Approximate values from a learned model for possibly hypothetical materials

Calculations on the Li_i defect in monoclinic Ge3O8Si2Ta (space group C2) (optimal growth conditions for forming the defect) with ML-r2SCAN with HSE06 band edges (remark: further charges may be stable) yield a formation energy (E_F = E_g/2) of 0.82 eV.
Calculations on Li4BiScO6 (space group C2) with ML-DFT-r2SCAN yield a compression modulus of 90 GPa.
Calculations on the (01-1) surface of Na3VSi4O11·H2O (space group P-1) (from the bulk band edges) with ML-DFT-HSE06 yield a valence band maximum below the vacuum level of 5.75 eV.
Calculations on a-Zn0.13Se0.87 with ML-r2SCAN with HSE06's shift (remark: a learned potential made the glass; this method failed a lab check) yield a predicted band gap energy by the Tauc method of 1.37 eV.
Calculations on the Si(111)/NiSb2 interface with ML-r2SCAN with HSE06 band edges (remark: this method failed a lab check) yield a barrier height Φ_Bn of 0.63 eV.
With ML-DFT-r2SCAN, we obtain for Ti2MnCu (space group P4/mmm) a predicted band-gap energy of 0.00 eV.
Calculations on rhombohedral AgAsPbS3 (space group R3m) with ML-r2SCAN+rVV10 yield an isotropic average of the lattice thermal conductivity tensor at 300 K without isotopic disorder (phonon Boltzmann equation, r2SCAN meta-GGA) of 0.59 W/m·K.
With ML-r2SCAN+rVV10, we obtain for orthorhombic Ag6Br5Cl13Ge2Hf2 (space group Pca21) an E_form of -1.17 eV/atom.
With ML-DFT-HSE06, we obtain for BaIn3Nb4O12 (space group R-3m) a predicted band-gap energy of 0.00 eV.
With ML-r2SCAN+rVV10 with HSE06 band edges, we obtain for monolayer SnO supported on Nb2CS2 (remark: this method failed a lab check) a barrier height Φ_Bn of 3.14 eV.
Calculations on orthorhombic Cl5Mo6W (space group Immm) with ML-DFT-r2SCAN yield an E_form of -0.40 eV/atom.
Calculations on the (010) surface of Sc7Mg5 (space group Cm) with ML-r2SCAN+rVV10 yield an E_vac − E_F of 3.61 eV.
Calculations on the (311) facet of cubic CV (space group Fm-3m) with ML-DFT-PBEsol yield an E_vac − E_F of 4.25 eV.
With ML-r2SCAN+rVV10, we obtain for monoclinic AlBe2GaP2Se2 (space group C2) an E_form of -0.73 eV/atom.
Calculations on tetragonal Al2HgS2Te2 (space group I-4) with ML-DFT-r2SCAN yield an effective mass of holes of 1.04 mₑ.
Calculations on a-Sr0.79Sn0.13Al0.04Si0.04O1.19 with ML-r2SCAN+rVV10 (remark: a learned potential made the glass) yield an energy of formation from the elements of -2.87 eV/atom.